Estimated by a model fitted to DFT

A complex of S at the O position and Ti at the Hf position in o-hafnium oxide (Pca21) was studied in estimated HSE06 hybrid DFT, where its binding energy (positive if they attract) (S_O(+2) + Ti_Hf(0) → S_O–Ti_Hf(+2)) equals 1.01 eV.